| Crystal | Space group | Functional | √⟨v_F²⟩ [×10⁵ m/s] |
|---|---|---|---|
| Pd₇SnGa₂Te₂ | I4/mmm | ML-r²SCAN | 6.50 |
| BaMn₃(GaO₃)₄ | R32 | ML-r²SCAN+U | 1.60 |
| NiFeGe₂ | Pmc2₁ | ML-r²SCAN | 2.88 |
| ordered BaPd₂Sn₁.₅Ge₀.₅ | P4̄m2 | ML-r²SCAN | 5.63 |
| Ba₃Mg₃Al₂Cu₉Pd₃ | P3m1 | ML-r²SCAN | 5.15 |
| Hf₂Sc₁₁Ti₆NiN₂ | P3̄m1 | ML-r²SCAN | 1.59 |
| Ti8O3N | C2/m | ML-r²SCAN | 3.09 |
| Mo₅Pt | Cmmm | ML-r²SCAN | 4.63 |
| KEu4F10 | I4/m | ML-r²SCAN | 0.480 |
| MnCo2In8 | Cmmm | ML-r²SCAN | 4.28 |
| Ca5Zn2N2 | Ima2 | ML-r²SCAN+rVV10 | 3.97 |
| Ba₂LaZn | P4mm | ML-r²SCAN | 3.02 |
| CaPt4Zn2Hf | R-3m | ML-r²SCAN | 6.79 |
| W₂Ni₅Au₅ | C2/m | ML-r²SCAN | 2.76 |
| BaMg₁₁Zn | C2/m | ML-r²SCAN | 6.39 |
| SnIrSb | P2₁3 | ML-r²SCAN+rVV10 | 3.93 |
| Rh₄BiAs | F4̄3m | ML-r²SCAN | 3.99 |
| Cs₄Ta₃RePd₁₈Pt₆ | C2 | ML-r²SCAN | 2.67 |
| Y₆AgSb₂ | P6̄2m | ML-r²SCAN | 3.08 |
| Pd2GaAu3 | Fddd | ML-r²SCAN | 8.2 |
| Sc₆Sn₂BiTe₃ | C2/m | ML-r²SCAN+rVV10 | 5.80 |
| Sr₃Pt₄Al₂ | C2/m | ML-r²SCAN | 5.42 |
| Sc₄Cr₄BiSb | R3m | ML-r²SCAN | 1.93 |
| Ca₂Pt₄Sn₃Ti | Cm | ML-r²SCAN | 4.05 |
| LaPt₅Cd₂ | Immm | ML-r²SCAN | 5.39 |
| Y₂PdGa₄Ge₃ | P4̄m2 | ML-r²SCAN | 6.32 |
| Y₁₂ScP₃ | P4/mmm | ML-r²SCAN | 2.14 |
| Sc₂IrCd | P4/mmm | ML-r²SCAN | 5.60 |
| Ta₆PdIr | Cmmm | ML-r²SCAN | 3.82 |
| NiPt₄CuGa₂ | P4/mmm | ML-r²SCAN | 5.04 |
| Sc₃ZrAs₄ | Pm3̄m | ML-r²SCAN | 7.29 |
| VAl3 | Pm-3m | ML-r²SCAN | 4.25 |